Neural-network predictions for materials that may not exist (not calculations).

Formula & Method & Remark & ε(0) \\
\hline
non-crystalline La–Hf–Si–O–N (27.4 at.% La, 7.4 at.% Hf, 6.1 at.% Si, 40.7 at.% O and 18.3 at.% N) & ML-r2SCAN & a learned potential made the glass & 24.0 \\
amorphous Zr52Hf30Al18 oxynitride with 25% N & ML-r2SCAN & a learned potential made the glass & 22.7 \\